Compound & Symmetry & System & Theory & Remark & Result \\
\hline
cubic SmCoRuAl & F-43m & - & ML-r2SCAN & 4f levels left out & predicted band gap 0.00 eV \\
trigonal SrMg$_2$F$_6$(2-1-11) slab & P-31m & - & ML-r2SCAN+U & - & surface energy 0.65 J/m2 \\
TiSi$_2$(111) (C49 structure)–Ni(001) interface & - & - & ML-r2SCAN+rVV10 & this method failed a lab check & work of separation 4.26 J/m² \\
rhombohedral Sr$_2$ZnSi & R3m & - & ML-r2SCAN+rVV10 & - & predicted band gap 0.00 eV \\
Ti$_{0.55}$Hf$_{0.19}$Nb$_{0.14}$Si$_{0.12}$O$_{2.07}$ glass & - & - & ML-r2SCAN+rVV10 & a learned potential made the glass & formation energy -3.27 eV/atom \\
Sc4Pt3Si2 & P2/m & - & ML-r2SCAN & - & predicted band gap 0.00 eV \\
monoclinic CrHg$_3$IrO$_8$ & C2/c & - & ML-r2SCAN+rVV10 & - & energy of formation -0.91 eV/atom \\
V$_2$Ga$_5$ deposited on Cd$_2$SeTe(001) & - & - & ML-r2SCAN with HSE06 band edges & this method failed a lab check & electron barrier 0.01 eV \\
cubic TaN(100) covered by LaOCl(001) & - & - & ML-r2SCAN+rVV10 & this method failed a lab check & work of separation 0.64 J/m² \\
Ta3Co3Cu4B4 & Cm & (010) surface & ML-PBEsol & - & work function 4.62 eV \\
SnSe monolayer supported on AuAl$_2$(111) & - & - & ML-r2SCAN+rVV10 with HSE06 band edges & this method failed a lab check & electron barrier 0.67 eV \\
P63/mcm Sc5Ge3(0001) on I41/amd Mg2NF(001) & - & - & ML-r2SCAN+rVV10 with HSE06 band edges & this method failed a lab check & electron barrier 0.97 eV \\
cubic Pu$_3$Zr$_2$Ni$_6$Sn$_9$ & Pm-3m & - & ML-r2SCAN & - & plasma frequency 1.75 eV \\
tetragonal V$_5$Ga$_3$As$_3$W$_2$O$_{11}$ & P4mm & - & ML-HSE06 & - & predicted band gap 0.00 eV \\
orthorhombic Ga$_3$Cu$_4$Ge$_8$Ir & Cmcm & - & ML-r2SCAN & - & predicted band gap 0.00 eV \\
rhombohedral Ba$_2$TeO & R-3m & - & ML-r2SCAN and r2SCAN+rVV10 & - & static permittivity 18.6 \\
tetragonal LaNiPdGe$_2$ & I-4m2 & - & ML-r2SCAN & - & plasma frequency 4.79 eV \\
cubic NaSr$_3$SiS$_3$ & I-43m & strontium antisite on the silicon site, under the most favorable growth conditions for the defect & ML-r2SCAN with HSE06 band edges & further charges may be stable & formation energy with Fermi level in mid gap 2.78 eV \\
monolayer WSi2N4 on Re(0001) & - & - & ML-r2SCAN+rVV10 & - & unrelaxed work of separation 0.48 J/m² \\
tetragonal Mn$_6$Cr$_4$In$_5$Ge$_3$C$_4$ & I-4m2 & - & ML-r2SCAN & - & plasma frequency 2.08 eV \\
GeSe monolayer supported on HfN(100) & - & - & ML-r2SCAN+rVV10 & - & unrelaxed work of separation 1.68 J/m² \\
monoclinic BaPbV$_2$O$_7$(11-2) slab & P2$_1$ & - & ML-r2SCAN & - & ionization energy 6.77 eV \\
orthorhombic PbGdLiTiO$_6$ & P2$_1$2$_1$2$_1$ & - & ML-HSE06 & - & predicted band gap 3.57 eV \\
Ta$_{0.52}$Si$_{0.48}$O$_{2.26}$ glass & - & - & ML-r2SCAN+rVV10 & a learned potential made the glass & formation energy -2.99 eV/atom \\